crystal	symmetry	case	theory	remark	charge-state transition level (0/-1) under the CBM [eV]
Cd1 Ga4 Sb4 Se1	R3m	magnesium substituting for gallium	ML-r2SCAN+rVV10 with HSE06 band edges	further charges may be stable	0.79
F2 H4 N1 Rb1	Pnma	native fluorine interstitial	ML-r2SCAN with HSE06 band edges	further charges may be stable	4.89
clinosafflorite (cobalt diarsenide)	-	germanium substituting for arsenic	ML-r2SCAN with HSE06 band edges	further charges may be stable	0.42
ordered CuGaTe0.5Se1.5	C2	copper vacancy	ML-DD-RSH-CAM	further charges may be stable	1.36
Y2Mo3O12 (yttrium molybdate)	Pba2	nitrogen substituting for oxygen	ML-r2SCAN with HSE06 band edges	further charges may be stable	2.71
AgC6F5	Cmcm	interstitial Pd	ML-r2SCAN+rVV10 with HSE06 band edges	further charges may be stable	1.35
KS2O3 (potassium tetrathionate)	Cc	nitrogen substituting for oxygen	ML-HSE06	further charges may be stable	2.96
silver mercury aluminum telluride AgHgAlTe3	Cm	silver vacancy	ML-HSE06	further charges may be stable	0.86
ordered In0.5Ga0.5P	R3m	aluminum substituting for indium	ML-HSE06	further charges may be stable	0.01
BiGaIr2S6	P21/m	Pb on Bi's site	ML-r2SCAN with HSE06 band edges	further charges may be stable	1.63
Li2(OH)Cl	Pnma	Cl vacancy	ML-r2SCAN with HSE06 band edges	further charges may be stable	0.72
zinc indium tin phosphide ZnIn2SnP4	I-42m	nickel substituting for tin	ML-r2SCAN with HSE06 band edges	further charges may be stable	1.13
Ag1 Ga1 P2 S6	Fdd2	phosphorus vacancy	ML-r2SCAN with HSE06 band edges	further charges may be stable	1.34
BaAl2O(BO3)2	R32	Be on B's site	ML-r2SCAN with HSE06 band edges	further charges may be stable	4.77
GeSi3O8	P3221	Ga on Ge's site	ML-HSE06	further charges may be stable	5.13
lutetium fluoride LuF5	I4/m	scandium substituting for lutetium	ML-HSE06	further charges may be stable	0.55